Estimates for ideal, clean interfaces

* tantalum disilicide (11−21) (C40 structure) with a ruthenium(0001) overlayer: estimated r2SCAN+rVV10 (remark: this method has passed no lab check, and failed one on pairs that react) work of interfacial separation per unit area 5.17 J m-2